Surrogate-model predictions (not calculations).

Q: What does ML-r2SCAN+rVV10 and r2SCAN give for ZnMg4Te5 (R3m)?
A: The highest piezoelectric harvester figure of merit is 0.23 GPa.

Q: What does ML-r2SCAN meta-GGA give for CuPO2 (C2)?
A: The highest piezoelectric harvester figure of merit is 2.24 GPa.

Task: estimate the ML-r2SCAN meta-GGA result for LiCu2Ag3Sb2S8 (I-42m).
Answer: highest piezoelectric harvester figure of merit 0.70 GPa

Task: estimate the ML-r2SCAN+rVV10 and r2SCAN result for Li2HgSI2 (Cmc21).
Answer: highest piezoelectric harvester figure of merit 0.62 GPa

Q: What does ML-r2SCAN meta-GGA give for CsNbSc2O6 (Pmn2_1)?
A: The highest piezoelectric harvester figure of merit is 1.92 GPa.

Task: estimate the ML-r2SCAN meta-GGA result for Mg2(PO4)Br (Pna2_1).
Answer: highest piezoelectric harvester figure of merit 5.47 GPa

Q: What does ML-r2SCAN meta-GGA give for YGeBO5 (P-421m)?
A: The highest piezoelectric harvester figure of merit is 1.11 GPa.

Q: What does ML-r2SCAN meta-GGA give for Sr4Al6O12S (I-43m)?
A: The highest piezoelectric harvester figure of merit is 4.53 GPa.

Task: estimate the ML-r2SCAN meta-GGA result for V2Ir2GaSb (I-42d).
Answer: highest piezoelectric harvester figure of merit 6.93 GPa

Task: estimate the ML-r2SCAN+rVV10 and r2SCAN result for Zn3Ga2Te6 (R3).
Answer: highest piezoelectric harvester figure of merit 0.04 GPa

Task: estimate the ML-r2SCAN+U and HSE06 result for MnCo2I4O6F6 (R3).
Answer: highest piezoelectric harvester figure of merit 0.63 GPa

Task: estimate the ML-r2SCAN meta-GGA result for WMoS6 (Amm2).
Answer: highest piezoelectric harvester figure of merit 0.27 GPa

Task: estimate the ML-r2SCAN meta-GGA result for LaSnF3 (C2).
Answer: highest piezoelectric harvester figure of merit 3.23 GPa

Q: What does ML-r2SCAN meta-GGA give for LiCo2TaS4 (P-42m)?
A: The highest piezoelectric harvester figure of merit is 0.45 GPa.

Q: What does ML-r2SCAN+rVV10 and r2SCAN give for Hg3AsSe4Br (P63mc)?
A: The highest piezoelectric harvester figure of merit is 0.02 GPa.

Task: estimate the ML-r2SCAN+rVV10 and r2SCAN result for CdIn2SnAs4 (I-42m).
Answer: highest piezoelectric harvester figure of merit 0.03 GPa

Q: What does ML-r2SCAN meta-GGA give for SrTaVO6 (P3)?
A: The highest piezoelectric harvester figure of merit is 2.17 GPa.

Q: What does ML-r2SCAN+rVV10 and r2SCAN give for BaHgGeSe4 (Ama2)?
A: The highest piezoelectric harvester figure of merit is 0.36 GPa.

Q: What does ML-r2SCAN+rVV10 and r2SCAN give for SnSrS2 (Pmc2_1)?
A: The highest piezoelectric harvester figure of merit is 1.15 GPa.

Q: What does ML-r2SCAN meta-GGA give for LaBi3In4O12 (Pm)?
A: The highest piezoelectric harvester figure of merit is 10.35 GPa.

Q: What does ML-r2SCAN+rVV10 and r2SCAN give for MnAl2Se3S (P1)?
A: The highest piezoelectric harvester figure of merit is 0.54 GPa.

Task: estimate the ML-r2SCAN+rVV10 and r2SCAN result for Ag2HgOH2 (Cmc21).
Answer: highest piezoelectric harvester figure of merit 1.08 GPa

Task: estimate the ML-r2SCAN meta-GGA result for KMg(CO3)F (P-62m).
Answer: highest piezoelectric harvester figure of merit 0.76 GPa

Q: What does ML-r2SCAN+U and HSE06 give for NiV3O8 (P1)?
A: The highest piezoelectric harvester figure of merit is 3.56 GPa.

Task: estimate the ML-r2SCAN+U and HSE06 result for SrCdNiWO6 (Pc).
Answer: highest piezoelectric harvester figure of merit 1.69 GPa

Task: estimate the ML-r2SCAN+U and HSE06 result for InP3O8 (P1).
Answer: highest piezoelectric harvester figure of merit 4.39 GPa

Q: What does ML-r2SCAN meta-GGA give for MgNb2O4 (Pm)?
A: The highest piezoelectric harvester figure of merit is 6.62 GPa.

Task: estimate the ML-r2SCAN meta-GGA result for Ca2(PO4)Cl (Pna2_1).
Answer: highest piezoelectric harvester figure of merit 2.15 GPa

Q: What does ML-PBEsol+U give for LaRhBiO6 (P312)?
A: The highest piezoelectric harvester figure of merit is 1.83 GPa.

Task: estimate the ML-r2SCAN+rVV10 and r2SCAN result for Cu2Ag10Hg3I10O5 (Cmc2_1).
Answer: highest piezoelectric harvester figure of merit 0.47 GPa

Q: What does ML-r2SCAN meta-GGA give for MgHgO2 (Pna2_1)?
A: The highest piezoelectric harvester figure of merit is 7.97 GPa.

Q: What does ML-r2SCAN and HSE06 give for Na3Dy(CO3)3 (Ama2)?
A: The highest piezoelectric harvester figure of merit is 1.49 GPa.